Estimated by a model fitted to DFT

| Formula | Space group | System | Theory | Result |
|---|---|---|---|---|
| monoclinic ZrO2 | P21/c | complex of Y at a Zr site and a N_i interstitial | estimated HSE06 | binding energy associated with Y_Zr(-1) + N_i(+1) → Y_Zr–N_i(0) 0.5 eV |
| InGaZnO4 | P2/m | Lu_Zn-Ti_Ga pair, an ordered alloy | estimated HSE06 | binding energy, neutral complex from neutral partners -0.18 eV |
| w-AlN | - | vacancy of N next to interstitial Co | ML-HSE06 | binding energy for v_N(+2) + Co_i(+2) → v_N–Co_i(+4) -1.15 eV |
| wurtzite ZnO | P63mc | Cu on Zn's site next to Sr on Zn's site | ML-HSE06 | complex binding energy for total charge 0 0.11 eV |
| θ-Al2O3 | C2/m | substitutional Te on the O site directly beside the Hf_Al substitutional defect | surrogate HSE06 | energy gain upon Hf_Al(-1) + Te_O(0) → Hf_Al–Te_O(-1) 0.97 eV |
| HfZrO4 | Pc | single Be atom replacing Hf adjacent to P on the O sublattice, an ordered alloy | ML-HSE06 | stabilization energy of the pair in Be_Hf(-2) + P_O(+3) → Be_Hf–P_O(+1) 3.4 eV |
| bixbyite Y2O3 | - | 1NN complex of a single Sc atom replacing Y with one Zr atom in place of a host Y atom | ML-HSE06 | binding energy (positive if they attract) (Sc_Y(0) + Zr_Y(0) → Sc_Y–Zr_Y(0)) 0.16 eV |
| wurtzite GaN | - | single Sc atom replacing Ga and interstitial C on neighbouring sites | ML-predicted HSE06 | binding energy (positive if they attract) (between neutral defects) 0.48 eV |
| zinc-blende GaP | - | Sn on Ga's site next to interstitial Cu | ML-predicted HSE06 | binding energy for E_F pinned at mid-gap -0.33 eV |
| orthorhombic Si2N2O | - | nearest-neighbour pair of Sn at a site normally held by Si and Mg occupying one Si site | ML-HSE06 | complex binding energy with E_F at mid-gap 0.06 eV |
| Cu2O | Pn-3m | Sn at a site normally held by Cu in the first coordination shell of the Ga_Cu substitutional defect | ML-estimated HSE06 | binding energy (positive if they attract) (Ga_Cu(0) + Sn_Cu(-1) → Ga_Cu–Sn_Cu(-1)) 0.15 eV |
| rutile TiO2 | - | substitutional Br on the O site directly beside an extra Ti atom between lattice sites | ML-HSE06 | charge-conserving binding energy for Br_O(+1) + Ti_i(+3) → Br_O–Ti_i(+4) -0.12 eV |
| diamond | - | substitutional Pd on the C sublattice next to an extra, interstitial H atom | ML-HSE06 | fixed-charge binding energy for Pd_C(0) + H_i(+1) → Pd_C–H_i(+1) 2.21 eV |
| h-BN | P63/mmc | first-neighbour pair formed by one Se atom in place of a host N atom and a single Co interstitial | ML-estimated HSE06 | pair binding energy (Se_N(0) + Co_i(0) → Se_N–Co_i(0)) 1.86 eV |
| zinc-blende ZnTe | - | Fe interstitial as a nearest neighbour of the Te vacancy | ML-HSE06 | binding energy for v_Te(0) + Fe_i(0) → v_Te–Fe_i(0) 0.66 eV |
| monoclinic HfO2 | - | Cu on Hf's site next to Nb on Hf's site | surrogate HSE06 | binding energy (positive if they attract) (between neutral defects) 3.3 eV |
| beta-Si3N4 | - | S occupying one N site immediately neighbouring In occupying one Si site | ML-estimated HSE06 | binding energy for E_F pinned at the valence band's top 0.64 eV |
| HfSiO4 | I41/amd | nearest-neighbor pair of a Te_O substitution and Mo at a Hf site | ML-predicted HSE06 | binding energy (positive if they attract) (between neutral defects) 0.92 eV |
| tetragonal rutile SnO2 | - | Cu interstitial beside substitutional Nb on the Sn sublattice | ML-estimated HSE06 | binding energy (positive if they attract) (Nb_Sn(+1) + Cu_i(+1) → Nb_Sn–Cu_i(+2)) -0.1 eV |
| diamond cubic Si | Fd-3m | Al replacing a Si atom paired with a Cl interstitial | surrogate HSE06 | binding energy (positive if they attract) (between neutral defects) 2.07 eV |
| germanium | - | nearest-neighbor pair of K in place of one Ge atom and C at a Ge site | surrogate HSE06 | fixed-charge binding energy for C_Ge(0) + K_Ge(-2) → C_Ge–K_Ge(-2) 1.25 eV |
| bixbyite Sc2O3 | - | H at an interstitial site and one C atom in place of a host Sc atom side by side | ML-predicted HSE06 | binding energy, neutral complex from neutral partners 5.3 eV |
| zinc-blende InP | - | B on In's site next to a vacancy of In | ML-HSE06 | binding energy (positive if they attract) (Fermi level at mid-gap) 0.17 eV |
| A-La2O3 | - | B_La-Fe_i pair | estimated HSE06 | complex binding energy for total charge -4 1.46 eV |